# Predictions of a model fitted to DFT

Sb on Te's site in TeO2 (P41212) was studied in ML-r2SCAN, against HSE06's band edges, where its distance of the deepest charge transition level from the closer band edge equals 1.09 eV.
Within ML-r2SCAN, Ca3Co4 (Immm) is found to have a density of states at the Fermi level of 0.419 per eV per atom.
Within ML-r2SCAN, Fe₃Sn₃Ir₁₃Pt (C2, monoclinic) is found to have a DOS at E_F with SOC of 0.621 per eV per atom.
Within ML-r2SCAN, Ba2Ir5Cu5 (Pmmm) is found to have a ρλ product along the least favorable axis of 38.2 ×10⁻¹⁶ Ω m².